Estimates, from a fitted model

Recall: the ML-estimated bulk modulus B of Ba<sub>2</sub>VNiO<sub>6</sub> is 129 GPa.
Example 2.3. K<sub>4</sub>TiSe<sub>4</sub> has an ML-estimated incompressibility of 15.9 GPa.
Sr<sub>4</sub>GeC shows an ML-estimated bulk modulus K of around 31 GPa.
Importantly, the ML-estimated bulk modulus of Nb5O6 is 277 GPa.
The ML-estimated bulk modulus of Ca<sub>5</sub>Si<sub>2</sub>P<sub>6</sub> is 90 GPa.
Actually the ML-estimated bulk modulus of Sb<sub>3</sub>ClO<sub>7</sub> is 60 GPa.
Thanks — so Ba<sub>0.92</sub>Ni<sub>4</sub>Sb<sub>5.27</sub>Sn<sub>6.73</sub> has an ML-estimated bulk modulus K of 94 GPa, right?
The accepted ML-estimated volume modulus of Sc0.6Zr0.1F3.4 is 32.6 GPa.
The room-temperature ML-estimated compression modulus of Pb<sub>1.92</sub>Si<sub>0.08</sub>Pd is 72 GPa.
Typical value at room temperature, ML-estimated volume modulus of Mn<sub>2</sub>SiC: 200 GPa
Exercise 4. Use the fact that the ML-estimated compression modulus of LuNi0.95Co0.05Sb is 114 GPa.
Quick answer: Al<sub>0.61</sub>Ga<sub>1.39</sub>O<sub>3</sub> has a room-temperature ML-estimated polycrystalline bulk modulus of 173 GPa.